Approximate values from a learned model for known or invented materials

With ML-r2SCAN+rVV10 shifted to the HSE06 gap, we obtain for Cl8 K6 Ra1 [Fm-3m] a limiting efficiency of a 0.5-micrometre-thick solar cell based on the direct absorption spectrum of 0.0 %. Calculations on TaRe5Te8 [P1] with ML-r2SCAN+rVV10 shifted to the HSE06 gap yield a limiting efficiency of a 0.5-micrometre-thick solar cell based on the direct absorption spectrum of 21.2 %. With ML-r2SCAN+rVV10 shifted to the HSE06 gap, we obtain for NaSrSbBr6 [P312] a limiting efficiency of a 0.5-micrometre-thick solar cell based on the direct absorption spectrum of 0.7 %. Calculations on F1 Lu3 O12 Te4 [P63] with ML-r2SCAN shifted to the HSE06 gap yield a limiting efficiency of a 0.5-micrometre-thick solar cell based on the direct absorption spectrum of 0.0 %. With ML-r2SCAN+rVV10 shifted to the HSE06 gap, we obtain for Cl8 Cu2 Ga1 Hf1 [P-1] a limiting efficiency of a 0.5-micrometre-thick solar cell based on the direct absorption spectrum of 16.0 %. With ML-r2SCAN shifted to the HSE06 gap, we obtain for ordered Rb1.5Na0.5ZnH4 [P-3m1] a limiting efficiency of a 0.5-micrometre-thick solar cell based on the direct absorption spectrum of 0.1 %. With ML-r2SCAN shifted to the HSE06 gap, we obtain for Ge2 La1 Na3 O6 Pb1 [P2/m] a limiting efficiency of a 0.5-micrometre-thick solar cell based on the direct absorption spectrum of 2.8 %. With ML-r2SCAN shifted to the HSE06 gap, we obtain for Am1 O4 P1 [I41/a] a limiting efficiency of a 0.5-micrometre-thick solar cell based on the direct absorption spectrum of 0.3 %. Calculations on Br1 Cl6 Y1 [Pnma] with ML-r2SCAN+rVV10 shifted to the HSE06 gap yield a limiting efficiency of a 0.5-micrometre-thick solar cell based on the direct absorption spectrum of 0.6 %. With ML-r2SCAN+rVV10 shifted to the HSE06 gap, we obtain for Cu2 Pa1 S6 Sc1 [P21/c] a limiting efficiency of a 0.5-micrometre-thick solar cell based on the direct absorption spectrum of 24.1 %. With ML-r2SCAN+U shifted to the HSE06 gap, we obtain for Ba2 Fe1 O6 V1 [P1] a limiting efficiency of a 0.5-micrometre-thick solar cell based on the direct absorption spectrum of 2.3 %. With ML-r2SCAN shifted to the HSE06 gap, we obtain for Na2RuTeO6 [R3] a limiting efficiency of a 0.5-micrometre-thick solar cell based on the direct absorption spectrum of 15.9 %. With ML-r2SCAN shifted to the HSE06 gap, we obtain for Ba2 La1 O6 Pa1 [P1] a limiting efficiency of a 0.5-micrometre-thick solar cell based on the direct absorption spectrum of 0.0 %. With ML-r2SCAN shifted to the HSE06 gap, we obtain for F6 K1 La1 Li1 [P-31c] a limiting efficiency of a 0.5-micrometre-thick solar cell based on the direct absorption spectrum of 7.8 %. Calculations on Co1 Mn1 O8 Sn6 [P4/mmm] with ML-r2SCAN+U shifted to the HSE06 gap yield a limiting efficiency of a 0.5-micrometre-thick solar cell based on the direct absorption spectrum of 16.9 %. With ML-r2SCAN+rVV10 shifted to the HSE06 gap, we obtain for Cl2 H13 N3 Ni1 Se11 [P-1] a limiting efficiency of a 0.5-micrometre-thick solar cell based on the direct absorption spectrum of 20.0 %. Calculations on La5O4F7 [C2] with ML-r2SCAN shifted to the HSE06 gap yield a limiting efficiency of a 0.5-micrometre-thick solar cell based on the direct absorption spectrum of 0.0 %. With ML-r2SCAN shifted to the HSE06 gap, we obtain for As1 H2 Na1 O4 [Pna21] a limiting efficiency of a 0.5-micrometre-thick solar cell based on the direct absorption spectrum of 0.0 %. With ML-r2SCAN+U shifted to the HSE06 gap, we obtain for Ce1 Cl1 O3 Ti1 [C2/m] a limiting efficiency of a 0.5-micrometre-thick solar cell based on the direct absorption spectrum of 5.4 %. With ML-r2SCAN shifted to the HSE06 gap, we obtain for Bi1 O8 V2 Y1 [I-4m2] a limiting efficiency of a 0.5-micrometre-thick solar cell based on the direct absorption spectrum of 0.0 %. With ML-r2SCAN+U shifted to the HSE06 gap, we obtain for As2 Mg1 O7 Sn1 [P21/c] a limiting efficiency of a 0.5-micrometre-thick solar cell based on the direct absorption spectrum of 0.0 %. Calculations on C24H14F12N4O8Mo2 [P-1] with ML-r2SCAN+rVV10 shifted to the HSE06 gap yield a limiting efficiency of a 0.5-micrometre-thick solar cell based on the direct absorption spectrum of 6.3 %. Calculations on I3 O9 Pd1 Tl1 [P-1] with ML-r2SCAN shifted to the HSE06 gap yield a limiting efficiency of a 0.5-micrometre-thick solar cell based on the direct absorption spectrum of 0.9 %. With ML-r2SCAN shifted to the HSE06 gap, we obtain for Ba6 Br4 Cl2 F3 H3 [R3m] a limiting efficiency of a 0.5-micrometre-thick solar cell based on the direct absorption spectrum of 0.0 %. With ML-r2SCAN+U shifted to the HSE06 gap, we obtain for Ca2 Nb1 O6 Yb1 [P21/c] a limiting efficiency of a 0.5-micrometre-thick solar cell based on the direct absorption spectrum of 0.0 %. Calculations on O3 Pb1 Sb1 [Pbam] with ML-r2SCAN shifted to the HSE06 gap yield a limiting efficiency of a 0.5-micrometre-thick solar cell based on the direct absorption spectrum of 5.4 %. Calculations on Fr1 N1 O8 P2 [Aea2] with ML-r2SCAN shifted to the HSE06 gap yield a limiting efficiency of a 0.5-micrometre-thick solar cell based on the direct absorption spectrum of 0.0 %. With ML-r2SCAN+rVV10 shifted to the HSE06 gap, we obtain for Tl2PdBrF3 [Amm2] a limiting efficiency of a 0.5-micrometre-thick solar cell based on the direct absorption spectrum of 2.3 %. Calculations on As2 Cu1 O7 Sr1 [P21/c] with ML-r2SCAN shifted to the HSE06 gap yield a limiting efficiency of a 0.5-micrometre-thick solar cell based on the direct absorption spectrum of 0.0 %. With ML-r2SCAN+rVV10 shifted to the HSE06 gap, we obtain for Sr3Sb2Te2S4 [R-3m] a limiting efficiency of a 0.5-micrometre-thick solar cell based on the direct absorption spectrum of 26.0 %. With ML-r2SCAN+rVV10 shifted to the HSE06 gap, we obtain for C8H7FO3 [P21] a limiting efficiency of a 0.5-micrometre-thick solar cell based on the direct absorption spectrum of 0.0 %. Calculations on B1 Ba1 F5 [Pmn21] with ML-r2SCAN shifted to the HSE06 gap yield a limiting efficiency of a 0.5-micrometre-thick solar cell based on the direct absorption spectrum of 0.0 %.